Estimates, from a fitted model

# ML-estimated bulk modulus B [gigapascals]; ML-estimated Debye temperature [kelvin]; ML-estimated melting point [K]
ReRuCoCr: 270, 430, 1800
SnCO4: 75, 410, 1200
Cs₄Zn₂Cd₆Fe₃H₂₆: 25, 230, 620
NbAlCoO: 200, 470, 1900
V₃Ti₇: 110, 290, 1600
SiO: 39, 520, 1100
EuZr₅P₃: 120, 330, 2200
W₀.₀₄Ge₀.₉₆: 76, 330, 920
Mg₀.₇₈Mn₀.₂₂O: 160, 790, 2400
LaB₆₆: 210, 1200, 2400
CuV₁.₉₆P₀.₀₄O₆: 57, 410, 1200
Sb₀.₉₅P₀.₀₅: 40, 210, 770
Ge₂B: 100, 440, 960
Fe2.556Bi0.284O4: 180, 500, 1600
Sr₂TeO₄: 52, 290, 1600
Mg₆Si₂Ru₃O₁₆: 150, 580, 1700
TmRhO₃: 200, 420, 2000
P4Si3: 69, 490, 1400
NaZrSi₂O₆: 100, 590, 1800
Y2NiH8: 73, 490, 1100
YFe₄Co₃O₁₂: 210, 580, 1700
GeWO₄ (No. 52): 200, 510, 1500
Mg2CoIr5C2 (P4/mbm): 230, 280, 1600
Ti0.824Yb0.0832Zr0.1248In0.968: 90, 310, 1600